Machine-learning estimates, not calculations

When Lu(101̄1) (P6₃/mmc) on a GaSb(110) (F4̄3m) substrate is calculated with estimated r²SCAN+rVV10 (remark: this method failed a lab check: work of separation), the work of separation is 2.29 J/m².
When LaRh(010) (Cmcm) on a SnSe₂(0001) (P3̄m1) substrate is calculated with estimated r²SCAN+rVV10 (remark: this method failed a lab check: work of separation), the work of separation is 2.32 J/m².
When Mo₂N(101) (I4₁/amd) on a Cr₃Si(100) (Pm3̄n) substrate is calculated with estimated r²SCAN+rVV10, the work of separation is 5.33 J/m².
We ran estimated r²SCAN+rVV10 on VIr₃(110) (Pm3̄m) on a ZrGe(001) (Pnma) substrate and found that its work of separation is 4.08 J/m².
We ran estimated r²SCAN+rVV10 on Pnma FeB(110) on Fm-3m Pd(100) and found that its work of separation is 3.81 J/m².
We ran estimated r²SCAN+rVV10 on ScAl₃(110) (Pm3̄m) on a VB(010) (Cmcm) substrate and found that its work of separation is 4.22 J/m².
We ran estimated r²SCAN+rVV10 on ZrSi₂(010) (Cmcm) on a HfSiS(001) (P4/nmm) substrate and found that its work of separation is 2.5 J/m².
When Hf₂S(0001) (P6₃/mmc) on a CoSn(0001) (P6/mmm) substrate is calculated with estimated r²SCAN+rVV10, the work of separation is 4.54 J/m².
When Hf(101̄1) (P6₃/mmc) on a Na(100) (Im3̄m) substrate is calculated with estimated r²SCAN+rVV10, the work of separation is 1.15 J/m².
When I4/mmm TaNi2(001) on I41/amd HfSiO4(110) is calculated with estimated r²SCAN+rVV10 (remark: this method failed a lab check: work of separation), the work of separation is 1.22 J/m².
We ran estimated r²SCAN+rVV10 on Pnma Ir2Si(001) on Pnnm CaBr2(110) (remark: this method failed a lab check: work of separation) and found that its work of separation is 0.47 J/m².
We ran estimated r²SCAN+rVV10 on Pb(111) (Fm3̄m) on a ZnCl₂(010) (Pna2₁) substrate (remark: this method failed a lab check: work of separation) and found that its work of separation is 0.28 J/m².
We ran estimated r²SCAN+rVV10 on BeSiN₂(010) (Pna2₁) on a GeO₂(011̄1) (P3₁21) substrate and found that its work of separation is 1.69 J/m².
We ran estimated r²SCAN+rVV10 on YNi₂(110) (Fd3̄m) on a BaSnF₆(011̄2) (R3̄) substrate (remark: this method failed a lab check: work of separation) and found that its work of separation is 3.1 J/m².
We ran estimated r²SCAN+rVV10 on NaLuS₂(101̄4) (R3̄m) on a Ga₂Se₃(010) (Cc) substrate and found that its work of separation is 0.65 J/m².
When ZrSi₂(021) (Cmcm) on a NdCd(110) (Pm3̄m) substrate is calculated with estimated r²SCAN+rVV10, the work of separation is 2.29 J/m².
We ran estimated r²SCAN+rVV10 on Sn(110) (I4₁/amd) on a ZrN(100) (Fm3̄m) substrate and found that its work of separation is 1.42 J/m².
When Ir(111) on PdSi(011) (MnP structure) is calculated with estimated r²SCAN+rVV10 (remark: this method has passed no lab check, and failed one on pairs that react), the work of separation is 3.72 J/m².
We ran estimated r²SCAN+rVV10 on the NiAl(110)/YB-terminated aluminium diboride-structured YB₂(112̄1) interface (remark: this method has passed no lab check, and failed one on pairs that react) and found that its work of separation is 2.84 J/m².
We ran estimated r²SCAN+rVV10 on NbRh₃(100) (Pm3̄m) on a Pt₂Si(112) (I4/mmm) substrate and found that its work of separation is 4.37 J/m².
When InP(100) (F4̄3m) on a Zn₃P₂(001) (P4₂/nmc) substrate is calculated with estimated r²SCAN+rVV10, the work of separation is 1.17 J/m².
When the Zr(0001)/C(111) (diamond type) interface is calculated with estimated r²SCAN+rVV10 (remark: this method failed its lab check), the work of separation is 2.96 J/m².
We ran estimated r²SCAN+rVV10 on the Pt₃Sn(111)/Mo-terminated cubic perovskite-structured SrMoO₃(001) interface (remark: this method has passed no lab check, and failed one on pairs that react) and found that its work of separation is 1.86 J/m².
We ran estimated r²SCAN+rVV10 on TiAl₃(101) (I4/mmm) on a Pt₃Si(110) (C2/m) substrate and found that its work of separation is 4.1 J/m².
When P-1 In4Sn3O12(100) on I-42d CuAlS2(110) is calculated with estimated r²SCAN+rVV10, the work of separation is 1.02 J/m².
We ran estimated r²SCAN+rVV10 on F-43m BeTe(110) on Pnma LaRhO3(100) and found that its work of separation is 2.16 J/m².
When NdSe(100) (Fm3̄m) on a CaCl₂(010) (Pnnm) substrate is calculated with estimated r²SCAN+rVV10 (remark: this method failed a lab check: work of separation), the work of separation is 0.57 J/m².
We ran estimated r²SCAN+rVV10 on P4/mmm TiAl(001) on P63/mmc YCuO2(11-22) (remark: this method failed a lab check: work of separation) and found that its work of separation is 2.83 J/m².
When LuMg(100) (Pm3̄m) on a Bi₄Se₃(0001) (R3̄m) substrate is calculated with estimated r²SCAN+rVV10, the work of separation is 3.68 J/m².
We ran estimated r²SCAN+rVV10 on HfC(100) (Fm3̄m) on a LaSe(100) (Fm3̄m) substrate and found that its work of separation is 1.17 J/m².
We ran estimated r²SCAN+rVV10 on BeS(110) (F4̄3m) on a KI(110) (Fm3̄m) substrate and found that its work of separation is 0.43 J/m².
We ran estimated r²SCAN+rVV10 on HfN(100) (Fm3̄m) on a SnTe(100) (Fm3̄m) substrate (remark: this method failed a lab check: work of separation) and found that its work of separation is 1.53 J/m².